crystal & symmetry & method & remark & result \\
\hline
MnTi2O2(PO4)2 & P21/c & ML-DFT-HSE06 & - & predicted band gap 3.4 eV \\
Fr$_4$K$_6$Mg$_{15}$H$_{40}$ & Cmmm & ML-DFT-r2SCAN & - & E$_f$ -0.3 eV per atom \\
amorphous Si80Al10Zr5Y5 oxynitride with 38% N & - & ML-r2SCAN+rVV10 & a learned potential made the glass & E 137 GPa \\
amorphous Te-Ge-S-Se (25 at.% Ge, 18 at.% S and 17 at.% Se, balance Te) & - & ML-r2SCAN+rVV10 & a learned potential made the glass & E 18 GPa \\